Rough figures, taken from calculations and perturbed at random.

The approximate r²SCAN+rVV10 with HSE06 band edges prediction for the conduction offset (film less substrate) of HfGeO4(001) [I41/a] on RuSi(100) [P213] is about 1.10 eV.
Result for BaSrTi2O6(100) [I4mm] [perovskite (110)] on La2Zr2O7(110) [Fd-3m], approximate r²SCAN+rVV10 with HSE06 band edges level, conduction offset (film less substrate): about -1.41 eV.
Using approximate r²SCAN+rVV10 with HSE06 band edges, we find that the conduction offset (film less substrate) for R3m Ga3PO7(11-20) on P63/mmc LiO(10-12) is -0.21 eV.
According to approximate r²SCAN+rVV10 with HSE06 band edges, the conduction offset (film less substrate) for AgAlTe2(101) [I-42d] on YNiBi(110) [F-43m] equals about 0.6 eV.
Checked the approximate r²SCAN+rVV10 with HSE06 band edges conduction offset (film less substrate) for I-42d SiO2(110) on R-3m Bi2Se3(0001) and got about 3.70 eV.
In approximate r²SCAN+rVV10 with HSE06 band edges, the conduction offset (film less substrate) associated with Pnma CaZrO3(010) on I-4 ZnIn2Se4(100) is 2.7 eV.
The approximate r²SCAN+rVV10 with HSE06 band edges result for the conduction offset (film less substrate) of AlGaN2(010) [Pmc21] [wurtzite (10-10)] on Ag2SeO4(001) [Fddd] is about 2.0 eV.
